Learned estimates of DFT results for materials that may not exist (not calculations):

Formula & Symmetry & Theory & Cohesive energy including spin-orbit coupling [eV per atom] \\
\hline
AuPd9Zn5Mn6Ca2 & R3m & ML-r²SCAN & 3.57 \\
MoNb4Ta4 & I4/mmm & ML-r²SCAN & 6.86 \\
C5H11BrN2OS & P-1 & ML-r2SCAN+rVV10 & 4.16 \\
PtRh5Se8 & F-43m & ML-r²SCAN & 4.08 \\
AuCuPdMg3Y3 & P-6 & ML-r²SCAN & 3.76 \\
Ru2I2BrClF2 & I4/mmm & ML-r2SCAN+rVV10 & 3.34 \\
Bi3SnCs8Te4 & R-3m & ML-r2SCAN+rVV10 & 2.40 \\
CuK2Cs3Ge2 & R-3m & ML-r2SCAN+rVV10 & 2.18 \\
Pt7Ag2CaBa2 & R-3m & ML-r²SCAN & 4.67 \\
Hf6In4Ga3Te6Pt3 & P4/mmm & ML-r²SCAN & 4.41 \\
Ti4Si2B2PdPt & P-4m2 & ML-r²SCAN & 5.83 \\
Zn2Cu2Ca3Si4 & Immm & ML-r²SCAN & 3.62 \\
In3Ga4Zr2Ge & P-4m2 & ML-r²SCAN & 3.53 \\
Pt3CrLa2Si4 & P-4m2 & ML-r²SCAN & 5.53 \\
Ga4IrPt3Sc2 & P-4m2 & ML-r²SCAN & 4.95 \\
W4V2Si3C3 & C2/c & ML-r²SCAN & 6.56 \\